Surrogate-model predictions

* Ca(001) on Si-ended W5Si3(110) (W5Si3 structure): ML-estimated r²SCAN+rVV10 (remark: this method has passed no lab check, and failed one on pairs that react) separation work 2.2 J m-2
* BiOF(001)/SrZnF₄(101) stack: ML-estimated r²SCAN+rVV10 ideal work of separation (W_sep) 0.68 J m-2
* Fm-3m Co2MnSn(111) on R-3 YI3(0001): ML-estimated r²SCAN+rVV10 (remark: this method failed a lab check: work of separation) ideal work of separation (W_sep) 0.74 J m-2
* Cmcm HfGe2(010) on P-62m TaN(10-11): ML-estimated r²SCAN+rVV10 ideal work of separation (W_sep) 3.06 J m-2
* PdGe(011)/Nb₂C(011) stack: ML-estimated r²SCAN+rVV10 ideal work of separation (W_sep) 2.65 J m-2
* Nb(110)/TmMg(100) stack: ML-estimated r²SCAN+rVV10 ideal work of separation (W_sep) 2.88 J m-2
* P4132 Ta3Al2C(100) on Pm-3n Nb3Ge(100): ML-estimated r²SCAN+rVV10 ideal work of separation (W_sep) 4.79 J m-2
* MgAu(111)/AlAs(110) stack: ML-estimated r²SCAN+rVV10 (remark: this method failed a lab check: work of separation) ideal work of separation (W_sep) 1.22 J m-2